Values estimated by a neural network for possibly hypothetical materials (not simulated directly):

crystal, symmetry, system, theory, remark, result
Sc₆Ag₂Au, No. 129, -, ML-r2SCAN, -, plasma frequency ωp 2.59 eV
Sr₃Pd₄Ge₂, No. 12, -, ML-r2SCAN, -, estimated bandgap 0.00 eV
Pm-3m MgAu(110) on Cmce LaOS(110), -, -, ML-r2SCAN+rVV10 with HSE06 band edges, this method failed a lab check, Schottky barrier height for electrons 1.46 eV
Al₂GeRh (111) surface, No. 225, -, ML-r2SCAN, -, E_vac − EF 4.47 eV
amorphous Si66Ba19W15 oxide, -, -, ML-r2SCAN+rVV10, a learned potential made the glass, E_form -2.92 eV per atom
Cu₂CrO₅, No. 15, -, ML-r2SCAN, -, G-modulus 37.7 GPa
amorphous Cu62Ti38 oxide, -, -, ML-r2SCAN, a learned potential made the glass, total dielectric constant (electronic + ionic) 21.1
CaAl₂ on a SiGe(110) substrate, -, -, ML-r2SCAN with HSE06 band edges, this method failed a lab check, Schottky barrier height for electrons 0.65 eV
two-layer NaHf₂O₄(OH) slab, -, -, ML-r2SCAN+rVV10, this method failed a lab check, work of separation 0.580 J/m²
Ag16MoW7S32, P41, -, ML-r2SCAN+rVV10, -, ΔHf -0.36 eV per atom
V₂GeS₄, No. 14, -, ML-r2SCAN+rVV10, -, G-modulus 36.1 GPa
amorphous Si83Ta17 oxide, -, -, ML-r2SCAN+rVV10, a learned potential made the glass, Young's modulus (Y) 66 GPa
Sr₁₅TiO₁₇, No. 107, -, ML-HSE06, -, estimated bandgap 4.59 eV
ZnGeC₂N₄, No. 121, -, ML-r2SCAN, -, electronic contribution to the dielectric constant from r2SCAN 4.10
Rh₃Hg₂As, No. 213, -, ML-PBEsol, -, ΔHf -0.11 eV per atom
Ta3Tl2Re3S3, Amm2, (010) surface, ML-r2SCAN, -, γ_surf 0.21 J/m²
CuSrCr₂O₈ (112) surface, No. 12, from the bulk band edges, ML-r2SCAN+U, -, valence band maximum below the vacuum level 7.38 eV
Zn₂GeSiP₄, No. 82, point defect Fe_Zn, ML-DD-RSH-CAM, further charges may be stable, (-1/0) CTL above the VBM 1.43 eV
CaHfCuO4, P-1, "(001) surface, from the bulk band edges", ML-HSE06, -, valence band maximum below the vacuum level 6.56 eV
Fr₃Ru₄F₁₂, No. 229, -, ML-r2SCAN, -, estimated bandgap 0.00 eV
PbGaBrO6, P312, -, ML-r2SCAN, -, mh 0.72 m₀
film of SrAgP(101̄2) [P6₃/mmc] on RbSmSe₂(0001) [R3̄m], -, -, ML-r2SCAN+rVV10, this method failed a lab check, work of separation 0.37 J/m²
amorphous In91Te9 oxide, -, -, ML-r2SCAN+rVV10, a learned potential made the glass, E_form -1.77 eV per atom
Zn0.4375Cd0.5625Se/Cd0.625Mg0.375S on Zn0.5Cd0.5Se(001), -, -, ML-HSE06 with spin–orbit coupling, this method failed a lab check, hole barrier from Zn₀.₄₃₇₅Cd₀.₅₆₂₅Se into Cd₀.₆₂₅Mg₀.₃₇₅S 0.81 eV